Surrogate-model predictions (not first-principles results):

Within ML-r2SCAN+U, CaTaO4 (P-1) is found to have an effective mass of holes of 5 m₀.
Within ML-r²SCAN, Li2TaO3 (Pc) is found to have an effective mass of holes of 1.4 m₀.
Within ML-r²SCAN, ordered Cs0.4K0.6F (C2/m) is found to have an effective mass of holes of 7 m₀.
Ag5VS4Cl2 (Amm2) was studied in ML-r²SCAN, where its effective mass of holes equals 0.8 m₀.
Within ML-r2SCAN+rVV10, TiP2Se4O2 (P42/m) is found to have an effective mass of holes of 0.9 m₀.
Within ML-r2SCAN+rVV10, without spin-orbit coupling, averaged at 300 K, over all directions, BaYAgTe3 (Cmcm) is found to have a ⟨m_h*⟩ of 0.4 m₀.
Co2Ti3Ge(PO4)6 (R3) was studied in ML-r2SCAN+U, where its effective mass of holes equals 20 m₀.
Within ML-r2SCAN+U, NiGeF4 (P21/c) is found to have an effective mass of holes of 3 m₀.
Within ML-r2SCAN+U, AgNiAl2F8 (Cmmm) is found to have an effective mass of holes of 8 m₀.
Mn2SeWO6 (P1) was studied in ML-r2SCAN+U, where its effective mass of holes equals 4 m₀.
KCO (I4/mmm) was studied in ML-r²SCAN, where its effective mass of holes equals 4 m₀.
Within ML-r2SCAN+U, CdFeCrO4 (P-1) is found to have an effective mass of holes of 4 m₀.
K2La2Ti3O10 (I4/mmm) was studied in ML-r2SCAN+U, where its effective mass of holes equals 4 m₀.
BaMgCdPb2Cl10 (R-3m) was studied in ML-r2SCAN+rVV10, where its effective mass of holes equals 3 m₀.
CsMn8GaGeSe4 (P4/mmm) was studied in ML-r²SCAN, where its effective mass of holes equals 1.2 m₀.
Within ML-r²SCAN, TlPuCl5 (C2/c) is found to have an effective mass of holes of 3 m₀.